R-3m CuInO2(01-12) on P63/mmc MoTe2(0001) by ML-r2SCAN+rVV10 with HSE06 band edges → band offset VBM(film) − VBM(substrate) -0.21 eV
LuPO4(110) on a KF(100) substrate by ML-r2SCAN+rVV10 with HSE06 band edges → band offset VBM(film) − VBM(substrate) 1.52 eV
F-43m GaAs(110) on F-43m GaSb(100) by ML-r2SCAN+rVV10 with HSE06 band edges → band offset VBM(film) − VBM(substrate) -0.52 eV
InSe(0001) (P6_3/mmc) on a KHgF3(100) substrate by ML-r2SCAN+rVV10 with HSE06 band edges → band offset VBM(film) − VBM(substrate) 0.12 eV
CaCN2(11-20) on a KZnF3(100) substrate by ML-r2SCAN+rVV10 with HSE06 band edges → band offset VBM(film) − VBM(substrate) 2.72 eV
MgAl2Se4(0001) on a trigonal SiO2(10-10) substrate by ML-r2SCAN+rVV10 with HSE06 band edges → band offset VBM(film) − VBM(substrate) 3.80 eV
ScPtSb(110) on a Rb2PtS2(001) substrate by ML-r2SCAN+rVV10 with HSE06 band edges → band offset VBM(film) − VBM(substrate) 1.05 eV
SrO(100) on a cubic CuI(110) substrate by ML-r2SCAN+rVV10 with HSE06 band edges → band offset VBM(film) − VBM(substrate) -0.95 eV
P42/mnm GeO2(110) on P4/nmm BaHCl(001) by ML-r2SCAN+rVV10 with HSE06 band edges → band offset VBM(film) − VBM(substrate) -2.30 eV
LiF(100) on a MgO(100) substrate by ML-r2SCAN+rVV10 with HSE06 band edges → band offset VBM(film) − VBM(substrate) -3.50 eV
InGaN2(100) [wurtzite (11-20)] on an InI(010) substrate by ML-r2SCAN+rVV10 with HSE06 band edges → band offset VBM(film) − VBM(substrate) -1.04 eV
AlN(11-20) on a Bi2Se3(0001) substrate by ML-r2SCAN+rVV10 with HSE06 band edges → band offset VBM(film) − VBM(substrate) -0.71 eV
Li2S(110) on a CuInSe2(110) substrate by ML-r2SCAN+rVV10 with HSE06 band edges → band offset VBM(film) − VBM(substrate) -1.65 eV
RuP2(010) on a SrMoO4(112) substrate by ML-r2SCAN+rVV10 with HSE06 band edges → band offset VBM(film) − VBM(substrate) 3.05 eV
R-3m Bi2Te3(0001) on Fd-3m Si(111) by ML-r2SCAN+rVV10 with HSE06 band edges → band offset VBM(film) − VBM(substrate) -0.18 eV
LiZnP(110) on a hexagonal CdSe(11-20) substrate by ML-r2SCAN+rVV10 with HSE06 band edges → band offset VBM(film) − VBM(substrate) 1.01 eV